Learned estimates of DFT results for real and hypothetical materials (not calculations)

FeSr2S3 in Immm, no. 71 / ML-r²SCAN+U / electron effective mass: 3.5 m₀
Sr2HIO6 in P1, no. 1 / ML-r²SCAN / electron effective mass: 0.68 m₀
Mg2ScNbN4 in P2/m / ML-r²SCAN / electron effective mass: 0.38 m₀
MnCr3Sb4O16 in Pm, no. 6 / ML-r²SCAN+U / electron effective mass: 1.96 m₀
HfAl2CaO6 in Pbca, no. 61 / ML-r²SCAN / electron effective mass: 1.07 m₀
C16H13IN2S in P-1, no. 2 / ML-r²SCAN+rVV10 / electron effective mass: 6.1 m₀
LiNH2SO3 in P4/mmm / ML-HSE06+SOC / electron effective mass: 0.59 m₀
V2BaF12 in C2, no. 5 / ML-r²SCAN+rVV10 / electron effective mass: 25.9 m₀